Surrogate-model predictions

Compound & Functional & Remark & Work of separation [J/m2] \\
\hline
Pnma PtGe(001) on P-3m1 Ti2O(10-10) & ML-estimated r2SCAN+rVV10 & - & 3.9 \\
Nb(100)/Sr$_{2}$TiO$_{4}$(001) interface & ML-estimated r2SCAN+rVV10 & this method failed a lab check: work of separation & 1.5 \\
I4/mcm Hf2Si(101) on I4/mmm Sm2O2Te(101) & ML-estimated r2SCAN+rVV10 & this method failed a lab check: work of separation & 1.7 \\
Pmmn Cu3Al(100) on P6/mmm ThNi2(10-10) & ML-estimated r2SCAN+rVV10 & - & 3.2 \\
NiAl(110)/AlInAs$_{2}$(112) [zincblende (110)] interface & ML-estimated r2SCAN+rVV10 & this method failed a lab check: work of separation & 1.6 \\
Na$_{2}$S(110)/CuAlSe$_{2}$(110) interface & ML-estimated r2SCAN+rVV10 & - & 0.8 \\
F-43m CdS(100) on F-43m AlAs(110) & ML-estimated r2SCAN+rVV10 & - & 1.2 \\
NbGa$_{3}$(101)/ErMg(100) interface & ML-estimated r2SCAN+rVV10 & - & 3 \\
Cu(110)/Sr$_{2}$Ge(100) interface & ML-estimated r2SCAN+rVV10 & this method failed a lab check: work of separation & 1.7 \\
NbAs(001)/CuSe$_{2}$(101) interface & ML-estimated r2SCAN+rVV10 & - & 3.7 \\
Ta$_{6}$S(100)/Sn(101) interface & ML-estimated r2SCAN+rVV10 & - & 2.4 \\
Pa(101)/LiGa(100) interface & ML-estimated r2SCAN+rVV10 & - & 2.7 \\
film of Bi(0001) on zinc blende-structured SiC(110) & ML-estimated r2SCAN+rVV10 & this method failed its lab check & 1.2 \\
C2/m Pt3Si(11-1) on I4/mmm VNi3(112) & ML-estimated r2SCAN+rVV10 & - & 4.4 \\
Ba(110) on RuO2(110) (rutile structure) & ML-estimated r2SCAN+rVV10 & this method has passed no lab check, and failed one on pairs that react & 3.1 \\
Sb$_{2}$S$_{3}$(100)/Ba$_{4}$As$_{2}$O(001) interface & ML-estimated r2SCAN+rVV10 & - & 1 \\
Pm-3m SrMg(110) on R-3m B6P(10-11) & ML-estimated r2SCAN+rVV10 & this method failed a lab check: work of separation & 2.4 \\
Ti$_{3}$InN(111)/Na$_{2}$S(111) interface & ML-estimated r2SCAN+rVV10 & this method failed a lab check: work of separation & 0.6 \\
Co$_{2}$MnSi(110)/CuGaSe$_{2}$(110) interface & ML-estimated r2SCAN+rVV10 & this method failed a lab check: work of separation & 1.8 \\
ZrGeO$_{4}$(001)/CsCuO(100) interface & ML-estimated r2SCAN+rVV10 & - & 0.7 \\
NbAu$_{2}$(11$\bar{2}$0)/YSe(100) interface & ML-estimated r2SCAN+rVV10 & - & 2.1 \\
Ti$_{5}$Al$_{2}$C$_{3}$(0001)/CaPtO$_{3}$(010) interface & ML-estimated r2SCAN+rVV10 & this method failed a lab check: work of separation & 5.8 \\
hexagonal YSi$_{2}$(10$\bar{1}$1)/RbSmO$_{2}$(0001) interface & ML-estimated r2SCAN+rVV10 & this method failed a lab check: work of separation & 0.3 \\
NiSb(10$\bar{1}$1)/CsICl$_{2}$(01$\bar{1}$2) interface & ML-estimated r2SCAN+rVV10 & this method failed a lab check: work of separation & 1.1 \\
TiGe$_{2}$(111)/Ti$_{2}$O(10$\bar{1}$0) interface & ML-estimated r2SCAN+rVV10 & - & 3.7 \\
Hf$_{2}$Te(001)/Nb$_{3}$Sn(100) interface & ML-estimated r2SCAN+rVV10 & - & 1.9 \\
Cu(100)/GeF$_{2}$(100) interface & ML-estimated r2SCAN+rVV10 & this method failed a lab check: work of separation & 0.7 \\
Ca$_{2}$ZnN$_{2}$(001)/SrMoO$_{4}$(001) interface & ML-estimated r2SCAN+rVV10 & - & 0.6 \\
ZnGa$_{2}$Te$_{4}$(001)/CdP$_{2}$(100) interface & ML-estimated r2SCAN+rVV10 & - & 0.8 \\
CoSi$_{2}$(111)/hexagonal GaN(0001)B interface & ML-estimated r2SCAN+rVV10 & this method failed a lab check: work of separation & 2.3 \\
Zr(0001)/PtTe(0001) interface & ML-estimated r2SCAN+rVV10 & - & 2.4 \\
film of CuZn(110) on Ga-terminated Ti$_{2}$GaC(0001) & ML-estimated r2SCAN+rVV10 & this method has passed no lab check, and failed one on pairs that react & 2.6 \\